Estimated by a model fitted to DFT

crystal, space group, system, functional, remark, result
3C-SiC, -, complex of an Au-for-Si substitution and interstitial H, surrogate DFT-HSE06, -, binding energy (positive if bound) for neutral defects 3.14 eV
wurtzite GaN, "P6₃mc, #186", complex of a C-for-N substitution and a Te-for-N substitution, ML-estimated DFT-HSE06, shallow levels aren't counted, transition level ε(1+/2+) measured down from the CBM 2.52 eV
bixbyite In2O3, Ia-3, Ag on In's site next to S on O's site, surrogate DFT-HSE06, -, binding energy (positive if bound) for (Ag_In–S_O)⁵⁺ formed from Ag_In¹⁺ + S_O⁴⁺ 3.99 eV
CuAu-I ordered InGaAs2, P-4m2, "C on As's site next to interstitial O, an ordered alloy", ML-estimated DFT-HSE06, -, binding energy (positive if bound) for (C_As–Oᵢ)¹⁻ formed from C_As¹⁻ + Oᵢ⁰ 0.55 eV